Properties predicted by machine learning for materials that may not exist (not first-principles results)

Formula; Space group; Theory; Bulk resistivity at room temperature [μΩ cm]
Al₄Fe₂PuSi₄Y; Pmma; ML-PBEsol + spin-orbit coupling; 88
Al₄Nb₁₁; P-3; ML-PBEsol + spin-orbit coupling; 139
LaMg4Mo; P-62m; ML-r²SCAN; 61
GdGePd; I4/mmm; ML-PBEsol; 52
NbSi₃; I4/mmm; ML-r²SCAN; 17
Cu₁₄PdRh₂Tm; P2₁/c; ML-r²SCAN; 13
BeHfSn; P6₃/mmc; ML-r²SCAN; 19
Ti3RuPd4; P4/mmm; ML-r²SCAN; 34